Estimates, from a fitted model

Columns: ML-estimated bandgap [eV]; ML-estimated atomic volume Ω [Å³ per atom]; ML-estimated polycrystalline shear modulus [GPa]; ML-estimated high-frequency dielectric constant
Ni0.08Cu0.92Al2O4 2.76 9.4 90 3.5
La4Se7O 1.27 25 33 10
Sm2ScTaO7 4.30 13.1 90 4.4
Ba3Bi2MoO9 (space group P-3m1) 2.30 16.6 37 5.3
Nd4MnSn3S14 1.58 22 29 7.2
Cd4Ge10N11Rb3S9 2.67 19.2 29 4.7
Sr2MgGaAs3 1.07 26 32 9
Cu2CdGeS0.5Se3.5 1.38 23 23 9
La2SI2O11 4.76 15.2 25 3.5
Zn0.94Ga0.1P0.06S0.9 2.81 19.8 33 5.5
FeMnO3 1.51 10.2 70 6.5
Ga0.3In0.7LiSe2 2.71 25 16 5.2
CeEuCuTe3 1.25 30 21 9
Rb2NbCsS4 3.19 34 7.2 3.6
cesium tetraiodogallate 3.04 46 5.1 3.6
Cu(BiO3)2 1.13 12.8 48 8
Be3Sb1.9As0.1 0.72 17.2 38 13
SrNi3O4 1.73 11.4 68 4.9
Pb0.85Ge0.15Se 0.26 28 24 21
Sr0.03Ni0.97O 3.71 9.3 90 5.2
Ba3Dy2P4Se16 2.18 28 14 5.9
CrLi2S4 1.43 20 12 5.5
La0.1Y1.9O3 5.74 15.1 65 3.6
K3Be2Sb3Se8 1.72 28 11 6.3
Sr(BeAs)2 1.36 18.9 49 9
InTa2NO5 2.76 11.7 100 5.5
K3SrMnN3 0.86 21 18 4.7
Ru0.98Mn0.02Te2 0.32 22 78 18
CoHg2WO6 2.33 12.7 39 5.1
TaSn2O5 2.76 16.1 28 5.1
Rb0.02Cs0.98Cd4Ga5Se12 2.27 27 17 5.9
Hg3PS4Cl (space group No. 186) 2.66 24 14 6.1